These calculated values have been blurred a little, so none is exact

- ferroelectric orthorhombic HfO2, F on O's site next to a vacancy of O: approximate HSE06 +1/0 level, VBM-referenced 5.07 eV